- ordered Ba0.5Ca0.5S (#12), Zr on the Ca site (Zr_Ca), in the growth limit that most favours this defect: ML-r2SCAN with HSE06 band edges (remark: further charges may be stable) formation energy with Fermi level in mid gap -0.9 eV
- Ba2GeTe2Se2 (#11), Te on the Se site (Te_Se), in the growth limit that most favours this defect: ML-r2SCAN+rVV10 with HSE06 band edges (remark: further charges may be stable) formation energy with Fermi level in mid gap 0.2 eV